{"formula": "monoclinic B6H16Br6O6", "sg": "P2_1/c, No. 14", "xc": "ML-r²SCAN+rVV10 shifted to the HSE06 gap", "birefringence at 589 nm": 0.088}
{"formula": "hexagonal MnSb (10-10)/cubic VN (100) junction", "xc": "ML-r²SCAN+rVV10", "ΔΦ (MnSb relative to VN) [eV]": 0.98}
{"formula": "bcc Na (110)/SnSe (100) (Pnma) interface", "xc": "ML-r²SCAN+rVV10 with HSE06 band edges", "remark": "this method failed a lab check", "p-type Schottky barrier height [eV]": 1.12}
{"formula": "rhombohedral rubidium copper antimonide (Rb5CuSb2)", "sg": "R-3m, No. 166", "case": "Li_{Sb}, growth conditions most conducive to defect formation", "xc": "ML-r²SCAN with HSE06 band edges", "remark": "further charges may be stable", "defect formation energy of the +1 charge state for E_F at the valence band edge [eV]": 1.27}
{"formula": "monoclinic Ca2Pd(VO4)2", "sg": "C2/m, No. 12", "xc": "ML-r²SCAN", "electronic polarizability [Å³ per formula unit]": 22.0}
{"formula": "trigonal manganese sulfide (Mn2S)", "sg": "P-31m, No. 162", "case": "(0001) surface", "xc": "ML-r²SCAN", "mean of the two principal surface stresses (tension positive) [N/m]": 0.50}
{"formula": "cubic Mn-Al-Sn compound Mn6AlSn", "sg": "Pm-3, No. 200", "xc": "ML-r²SCAN", "volume [Å3/atom]": 15.5}
{"formula": "orthorhombic Ge3O4", "sg": "C222, No. 21", "xc": "ML-r²SCAN", "volumetric mass density [g/cm³]": 4.77}